Learned estimates of DFT results for materials that may not exist

| compound | symmetry | case | method | Δμ_tot [μB] |
|---|---|---|---|---|
| MoTe2 | Imma | neutral v_Mo, Mo-rich conditions | ML-r2SCAN+rVV10 | 0.0 |
| In3Ti8GeN6 | R-3m | neutral v_Ti, Ti-rich conditions | ML-r²SCAN | 0.0 |